Output of a DFT surrogate (not simulated directly)

ML-r2SCAN run on Zn₃Ra₂Ba₃H₁₆ [Cm] finished: effective mass of holes = 1.5 m_e
ML-r2SCAN run on Np₃GdRb₄O₁₂ [Im3̄m] finished: effective mass of holes = 13 m_e
ML-r2SCAN run on CuRbHF₆ [C2] finished: effective mass of holes = 30 m_e
ML-r²SCAN+rVV10 run on Ca₃BaSe₄ [P6₃/mmc] finished: effective mass of holes = 0.7 m_e
ML-r2SCAN run on ScSbO₃ [Pcca] finished: effective mass of holes = 1.2 m_e
ML-r²SCAN+rVV10 run on Li₂CsI₃ [Cmcm] finished: effective mass of holes = 1.7 m_e
ML-r²SCAN+rVV10 run on Zn₇BiO₃F₁₃ [P1̄] finished: effective mass of holes = 6 m_e
ML-r²SCAN+rVV10 run on thallium gallium selenide (TlGaSe₂) [Cc] finished: effective mass of holes = 0.7 m_e
ML-r²SCAN+rVV10 run on OsSeSBr₁₂ [P4₂] finished: effective mass of holes = 6 m_e
ML-r²SCAN+U run on MnCuBi₂O₆ [C2/c] finished: effective mass of holes = 2.5 m_e
ML-r²SCAN+rVV10 run on PtRb₂H₂ [I4/mmm] finished: effective mass of holes = 3.2 m_e
ML-r2SCAN run on ZrMg₂Hf₃Ca₂O₁₂ [P1] finished: effective mass of holes = 5 m_e
ML-r2SCAN run on SrTe2O5 [P21/c] finished: effective mass of holes = 6 m_e
ML-r²SCAN+rVV10 run on N12H18O7 [P-1] finished: effective mass of holes = 13 m_e
ML-r²SCAN+rVV10 run on InBiSrTe₃ [P2₁/m] finished: effective mass of holes = 0.7 m_e
ML-r²SCAN+rVV10 run on NaPH [P1] finished: effective mass of holes = 1.7 m_e